Q: What does ML-DFT (r2SCAN) give for the (10-1) surface plane of monoclinic NaLi2V2PO9 (space group P21/m) (from the bulk band edges)?
A: The ionization potential is 7.44 eV.

Q: What does ML-hybrid DFT (HSE06) give for the (100) surface plane of monoclinic K2CaCdP2 (space group Cm) (from the bulk band edges)?
A: The ionization potential is 2.35 eV.

Task: estimate the ML-hybrid DFT (HSE06) result for the (01-1) surface plane of triclinic AgZn2GaS4 (space group P-1) (from the bulk band edges).
Answer: ionization potential 6.61 eV

Task: estimate the ML-hybrid DFT (HSE06) result for the (001) surface plane of tetragonal PrZnSbO (space group P4/nmm) (from the bulk band edges) (remark: 4f levels left out).
Answer: ionization potential 4.80 eV